Machine-learning estimates, not calculations

Q: What does ML-estimated r2SCAN+rVV10 give for P63/mcm Hf5Al3N(10-10) on Pm-3n Mo3Ge(110)?
A: The interface separation energy is 4.3 J m-2.